Estimates for ideal, clean interfaces

Formula	Functional	Remark	Work of separation [J/m²]
P63mc BeO(11-20) on I213 Hg3S2Cl2(100)	ML-r²SCAN+rVV10	-	0.42
SiS2(110) on top of InVO4(011)	ML-r²SCAN+rVV10	-	0.23
Fm-3m ZrB12(110) on P63/mmc Ti2AlN(0001)	ML-r²SCAN+rVV10	-	5.65
P63/mmc Zr(10-11) on F-43m GaAs(110)	ML-r²SCAN+rVV10	this method failed a lab check: work of separation	2.64